# Surrogate-model predictions for materials that may not exist (not calculations)

| Compound | Space group | Functional | Formation energy [eV per atom] |
|---|---|---|---|
| Pb₂Sc₄GeO₁₂ | P1̄ | ML-r²SCAN | -2.61 |
| Hf5ZnBi2 | P-6m2 | ML-r²SCAN+rVV10 | -0.20 |
| Ca₆Al₂Si₃Ag₇As₁₂Au₉ | F4̄3m | ML-r²SCAN | -0.47 |
| CuAl₃As₂Te₂ | P1̄ | ML-r²SCAN | -0.48 |
| Zr₃MgIr₂Zn₂In | Amm2 | ML-r²SCAN | -0.61 |
| ScTaNi₂Si₂ | I4̄2d | ML-r²SCAN | -0.73 |
| MoHf₅Ir₆ | Immm | ML-r²SCAN | -0.92 |
| Al₃Ge₂ | Pmma | ML-GGA-PBEsol | 0.04 |
| Li₆S | P6₃/m | ML-r²SCAN | -0.54 |
| BaNb₂O₆ | Pmc2₁ | ML-r²SCANh | -3.13 |
| NiZn₃O₆ | Pmc2₁ | ML-r²SCAN+U | -1.12 |
| KSbTe3O12·H2O | P1 | ML-r²SCANh | -1.15 |
| CoHf₅H₅O₄NS·3H₂O | P2₁ | ML-r²SCAN+rVV10 | -1.70 |
| Sc₂ZrZn₈ | P1 | ML-r²SCAN | -0.31 |
| Nb₈Zn₄RhC | Cmmm | ML-r²SCAN | -0.27 |
| Dy₄InAlC₂ | P6̄m2 | ML-r²SCAN | -0.48 |